Approximate values from a learned model for real and hypothetical materials (not simulated directly)

When the junction between Al<sub>0.125</sub>Ga<sub>0.875</sub>As and Al<sub>0.375</sub>Ga<sub>0.625</sub>As<sub>0.5</sub>P<sub>0.5</sub> (substrate: GaAs(001)) is calculated with ML-HSE06 + SOC, the estimated E<sub>g</sub>(Al<sub>0.375</sub>Ga<sub>0.625</sub>As<sub>0.5</sub>P<sub>0.5</sub>) is 1.8 eV.